Rough figures, taken from calculations and perturbed at random.

The predicted E(1+/0) - E_VBM for Ge on Al's site next to N on O's site in α-Al2O3 (R-3c), using approximate HSE06, is 1.7 eV.
With exchange and correlation described by approximate PBE0, the E(0/2-) - E_VBM for Ba on Hf's site next to Sr on Hf's site in monoclinic HfO2 (P21/c) (remark: the host may rearrange around Ba_Hf–Sr_Hf(0)) is about 1.5 eV.
Our approximate r²SCAN estimate of the E(3+/2+) - E_VBM for F on C's site next to vanadium (V, which isn't a vacancy) on Si's site in 4H-SiC (P63mc) is 0.3 eV.
Our approximate r²SCAN estimate of the E(3+/1+) - E_VBM for Al on Si's site next to interstitial C in 4H-SiC (P63mc) is -0.2 eV.
With the approximate r²SCAN functional, the E(1+/0) - E_VBM for the B–B complex (B_C–B_C) in 4H-CSi works out to about 0.05 eV.
Note that the approximate HSE06 E(1+/0) - E_VBM for an O interstitial (O_i) in 4H-CSi (P63mc) is about 0.46 eV.
